These calculated values have been blurred a little, so none is exact

zircon-type ZrSiO4, La on the Zr site beside an Al_Si substitution
functional: approximate HSE06
binding energy (positive if they attract) (Al_Si(0) + La_Zr(-1) → Al_Si–La_Zr(-1)): 0.3 eV

wurtzite GaN (space group P63mc), Ge_Ga-V_N pair
functional: approximate HSE06
E(+1/0) − E_VBM: 2.08 eV

β-Ga2O3, C_O-In_Ga complex
functional: approximate HSE06
thermodynamic 0/-1 level above the valence band: 3.43 eV

TiO2 (space group P42/mnm), migration of interstitial Zn, rutile, charge +2
functional: approximate r2SCAN
long-range migration barrier (along [0 0 1]): 0.3 eV

GaSb (space group F-43m), interstitial Au atom [+1], zinc-blende
functional: approximate r2SCAN
hopping barrier for long-range diffusion (in all three dimensions): 0.41 eV

4H-SiC, substitutional Sc on the Si site as a nearest neighbour of one O atom in an interstitial position
functional: approximate HSE06
binding energy (positive if they attract) (Sc_Si(-1) + O_i(-2) → Sc_Si–O_i(-3)): 0.22 eV

GaAs (space group F-43m), S_As + V_As complex in the +2 charge state, zinc-blende
functional: approximate r2SCAN
remark: The guest and the vacancy have formal charges of one sign, so they may repel, and be kept together only by the definition
hopping barrier for long-range diffusion (in all three dimensions): 2.38 eV

zinc-blende AlAs, Be on Al's site next to a vacancy of Al
functional: approximate HSE06
remark: the host may rearrange around Be_Al–v_Al(0); Be_Al–v_Al can rearrange into a lower defect
ε(0/-2) measured down from the conduction band edge: 1.32 eV

HfZrO4 (space group Pc), substitutional Y on the Hf site and Sc substituting for Hf on neighbouring sites, an ordered alloy
functional: approximate HSE06
energy released by the reaction Sc_Hf(-1) + Y_Hf(-1) → Sc_Hf–Y_Hf(-2): 0.07 eV

alpha-Al2O3 (space group R-3c), carbon at an aluminum site paired with a missing oxygen atom
functional: approximate HSE06
remark: C_Al–v_O(-2) can rearrange into a lower defect; C_Al–v_O can rearrange into a lower defect; the host may rearrange around C_Al(-2)
binding energy of the -2 complex: 2.28 eV

2H-MoS2 (space group P63/mmc), O_S substitutional defect and the C_S substitutional defect side by side
functional: approximate HSE06
remark: C_S–O_S(-1) has its parts in two layers; at or just beyond a band edge in HSE06
E(-1/-2) − E_VBM: 1.08 eV

In2O3, Y substituting In and migrating via a In vacancy carrying total charge -3, bixbyite
functional: approximate r2SCAN
hopping barrier for long-range diffusion (in all three dimensions): 2.43 eV

monoclinic HfO2, first-neighbour pair formed by substitutional Nb on the Hf site and Y occupying one Hf site
functional: approximate HSE06
remark: the host may rearrange around Y_Hf(+1)
binding energy (positive if they attract) (Fermi level at the host's own trapped hole's level): 0.12 eV

LaAlO3 (space group R-3c), +2 state of the Cu interstitial, rhombohedral, unpaired electrons: 1
functional: approximate r2SCAN
migration barrier (in all three dimensions): 1.72 eV

diamond, B substituting for C paired with the S_C substitutional defect at nearest-neighbour distance
functional: approximate HSE06
neutral complex dissociation energy: 5.63 eV

2H-WSe2, O on Se's site next to a vacancy of W
functional: approximate HSE06
-2/-3 thermodynamic level (from VBM): 1.53 eV